ML estimates for known or invented materials (not calculations)

Crystal	Space group	Functional	Dimensionless Fröhlich coupling strength for electrons
Tl7Si4AgS12	P-1	ML-r²SCAN+rVV10 and r²SCAN	2.62
KLiSe	P4/nmm	ML-r²SCAN+rVV10 and r²SCAN	1.58
AgSbF4	P21/c	ML-r²SCAN+rVV10 and r²SCAN	5.5
Ba9Ga2Mo4P2O21	Pm	ML-r²SCAN	6.0